# Surrogate-model predictions for materials that may not exist (not first-principles results)

1. Nb(310) slab: ML-r²SCAN surface formation energy 2.45 J m⁻²
2. a-Fe<sub>0.41</sub>N<sub>0.21</sub>H<sub>0.38</sub> (2.067 g/cm3): ML-r2SCAN+rVV10 (remark: a learned potential made the glass) per-atom formation energy 0.06 eV atom⁻¹
3. DyInIrO<sub>6</sub> (P-31c, #163): ML-r2SCAN and HSE06 high-frequency relative permittivity 6.02
4. GaAlP2 (I-42d), P on Ga's site: ML-r2SCAN with HSE06 band edges (remark: further charges may be stable) acceptor ionization energy (0/1-) 2.09 eV
5. Sr<sub>2</sub>MnAlSi<sub>2</sub>(01-14) slab (P-3m1, #164): ML-r²SCAN work function φ 3.27 eV
6. Ca<sub>3</sub>V<sub>2</sub>O<sub>8</sub> (R-3m, #166), neutral v<sub>O</sub>, O-rich conditions: ML-r²SCAN E<sub>f</sub> 5.29 eV
7. Na (100)/cubic C (111) stack: ML-r2SCAN+rVV10 (remark: this method failed a lab check) work of separation per unit area 2.28 J m⁻²
8. LiBiSiS<sub>4</sub> (P4/nnc, #126): ML-r²SCAN ε<sub>∞</sub> (r2SCAN) 6.79
9. GaO(OH) (Pnma, #62): ML-GW (G₀W₀@r2SCAN) estimated bandgap energy 6.40 eV
10. K<sub>2</sub>EuHfNb<sub>6</sub>Cl<sub>22</sub>(001) slab (P2<sub>1</sub>, #4), from the bulk band edges: ML-HSE06 valence band maximum below the vacuum level 4.97 eV
11. Sc<sub>3</sub>Np(BO<sub>3</sub>)<sub>4</sub>(101) slab (C2, #5): ML-r²SCAN surface formation energy 1.01 J m⁻²
12. Ca<sub>2</sub>La<sub>5</sub>Pa<sub>3</sub>O<sub>17</sub> (C2/m, #12): ML-r²SCAN E<sub>f</sub> -3.83 eV atom⁻¹
13. NiGeN<sub>2</sub> (Pna2<sub>1</sub>, #33), Ni interstitial migration, ion charge: 2, path: the easiest: ML-r2SCAN on a learned potential's paths diffusion energy barrier 0.76 eV
14. Zr (10-11)/Mo<sub>2</sub>N (001) stack: ML-r2SCAN+rVV10 (remark: this method failed a lab check) work of separation per unit area 4.36 J m⁻²
15. rhodium containing dissolved tantalum at 500 kelvin: ML-r²SCAN free energy of solute segregation to grain boundaries -0.19 eV
16. As<sub>3</sub>Pd<sub>21</sub>Pt<sub>3</sub>Rh<sub>5</sub> (P-6, #174): ML-PBEsol ρ(300 K) 53 uOhm cm
17. AuTc/amorphous HfO<sub>2</sub> stack, with 7 O/nm² at the interface: ML-r²SCAN (remark: a learned potential made the glass; this method failed a lab check) effective metal work function 5.52 eV
18. Th<sub>2</sub>SBr<sub>2</sub> (R-3m, #166): ML-r2SCAN+rVV10 shear modulus 15.1 GPa
19. ScInO3 (R32), F on O's site, in the growth that favours it most: ML-r2SCAN with HSE06 band edges (remark: further charges may be stable) midgap formation energy -0.42 eV
20. Ar (110)/rhombohedral GeTe (11-20) heterostructure, fit 2: ML-r2SCAN+rVV10 with HSE06 band edges VBO (film relative to the substrate) -6.21 eV
21. BiTaO<sub>5</sub> (Cc, #9): ML-HSE06 estimated bandgap energy 2.25 eV
22. YOF (0001) with a MgAg (100) overlayer: ML-r2SCAN+rVV10 with HSE06 band edges (remark: this method failed a lab check) n-type Schottky barrier 1.40 eV
23. a-Ge<sub>0.18</sub>Si<sub>0.15</sub>Te<sub>0.67</sub>: ML-r2SCAN with HSE06's shift (remark: a learned potential made the glass; this method failed a lab check) estimated optical band gap E<sub>g</sub> from the Tauc plot 0.71 eV
24. Ba<sub>3</sub>GeO<sub>5</sub> (P4/mmm, #123): ML-r²SCAN hole effective mass 1.38 m₀